Estimated by a model fitted to DFT

orthorhombic Si2N2O, first-neighbour pair formed by I on the O sublattice and a single H interstitial / ML-HSE06 / energy released by the reaction I_O(-1) + H_i(-1) → I_O–H_i(-2): -0.23 eV
alpha-Al2O3, one F atom in place of a host O atom with the Ca_Al substitutional defect as its nearest neighbour / estimated HSE06 / binding energy (positive if they attract) (between neutral defects): 8.02 eV
monoclinic HfO2 [P21/c], Ti substituting for Hf paired with a single Cr interstitial at nearest-neighbour distance / estimated HSE06 / binding energy of the neutral pair: 0.95 eV
cubic CdTe, Y_Cd-Te_i complex / estimated HSE06 / binding energy (positive if they attract) (between neutral defects): 0.29 eV
4H-SiC, substitutional gold on the silicon sublattice next to fluorine in place of one silicon atom / estimated HSE06 / binding energy in the neutral charge state: 2.82 eV
zinc-blende BAs, single Se atom replacing As adjacent to a single Ga atom replacing B / surrogate HSE06 / fixed-charge binding energy (q = -1): 0.32 eV
anatase TiO2, first-neighbour pair formed by an interstitial N atom and the C interstitial / ML-estimated HSE06 / association energy for C_i(+4) + N_i(-1) → C_i–N_i(+3): 1.52 eV
α-quartz SiO2, Ca_Si-Cu_Si pair / ML-HSE06 / binding energy (Fermi level at the conduction band's bottom): -2.58 eV
bixbyite Y2O3, nearest-neighbour configuration of P at a site normally held by Y and a single Ti atom replacing Y / ML-HSE06 / complex binding energy for total charge +1: 0.81 eV
monoclinic ZrO2, substitutional Ba on the Zr site with the Li-on-Zr substitution as its nearest neighbour / ML-estimated HSE06 / complex binding energy, Ba_Zr(0) + Li_Zr(0) → Ba_Zr–Li_Zr(0): 2.1 eV
β-Ga2O3 [C2/m], Fe_Ga-Fe_Ga complex / ML-predicted HSE06 / binding energy of the complex formed via Fe_Ga(0) + Fe_Ga(0) → Fe_Ga–Fe_Ga(0): 0.1 eV
wurtzite GaN, Te on N's site next to interstitial H / estimated HSE06 / equilibrium binding energy at the conduction band's bottom: 1.02 eV
bulk hexagonal BN, nearest-neighbor pair of Na substituting for B and Al on the B site / estimated HSE06 / energy lowering upon pairing, Al_B(0) + Na_B(0) → Al_B–Na_B(0): 1.15 eV
wurtzite AlN, P on N's site next to interstitial K / ML-predicted HSE06 / binding energy (positive if they attract) (between neutral defects): 0.17 eV
zinc-blende GaAs, complex of La on the Ga site and substitutional Sn on the Ga sublattice / ML-HSE06 / binding energy, neutral complex from neutral partners: -0.01 eV
rhombohedral perovskite LaAlO3, one Co atom in an interstitial position next to Y at a site normally held by Al / ML-estimated HSE06 / energy gain upon Y_Al(0) + Co_i(+2) → Y_Al–Co_i(+2): 0.18 eV